ML-r2SCAN+rVV10 gives amorphous Si50Mg50 oxynitride with 21% N (remark: a learned potential made the glass) a Young's modulus of 123 GPa.
ML-r2SCAN+rVV10 predicts that a-SiO2-ZrO2-B2O3-MgO (molar ratio 56.4:25.5:6.4:11.7) (remark: a learned potential made the glass) has a Young's modulus of 75 GPa.
ML-r2SCAN meta-GGA predicts that Fe55Co30B8Nb7 amorphous alloy (remark: a learned potential made the glass; the modulus is about 15% above a fully relaxed glass's) has a Young's modulus of 156 GPa.
ML-r2SCAN+rVV10 gives a-Se52Te33Ba15 (remark: a learned potential made the glass) a Young's modulus of 19.9 GPa.